According to ML-r²SCAN, Pt₁₀Cu₇AlMg₃ (Imma) has an interband ε_2 at 5 eV of 5.44. According to ML-r²SCAN+rVV10, AlSnSb₂Pd (P6₃/mmc) has an interband ε_2 at 5 eV of 6.05. According to ML-r²SCAN, Sn₃ZnZr₁₂ (P4/mmm) has an interband ε_2 at 5 eV of 8.28. According to ML-r²SCAN, Ba5La2Al4Zn2Ag4 (R-3m) has an interband ε_2 at 5 eV of 4.39. According to ML-r²SCAN, Bi₂ZnCa (I4/mmm) has an interband ε_2 at 5 eV of 6.30. According to ML-r²SCAN, Zn₄Pt₁₅Mg (P4/mmm) has an interband ε_2 at 5 eV of 5.29. At the ML-r²SCAN level, Ga₃Ag₇La₂ (P2/m) shows an interband ε_2 at 5 eV of 6.80. According to ML-r²SCAN, Zn₁₅Ba₂Mg₂ (R3̄m) has an interband ε_2 at 5 eV of 3.22. According to ML-r²SCAN, Ho2Ga6GePd7 (R-3m) has an interband ε_2 at 5 eV of 7.44. According to ML-r²SCAN, RhRuSnMn₇ (P1̄) has an interband ε_2 at 5 eV of 8.49. According to ML-r²SCAN, Y₅Si₂B₅Ir₃ (Cmcm) has an interband ε_2 at 5 eV of 8.25. According to ML-r²SCAN, W₈Mo₂Cu₅Co₅ (P4/mmm) has an interband ε_2 at 5 eV of 13.5. According to ML-r²SCAN, RhNi₇ (Im3̄m) has an interband ε_2 at 5 eV of 4.57. At the ML-r²SCAN level, Sn₁₂Ru₄Ca (Im3̄) shows an interband ε_2 at 5 eV of 9.9. According to ML-r²SCAN, Pd₆YP₄ (P6̄m2) has an interband ε_2 at 5 eV of 7.88. At the ML-r²SCAN level, AlV₆Ta (Amm2) shows an interband ε_2 at 5 eV of 10.1.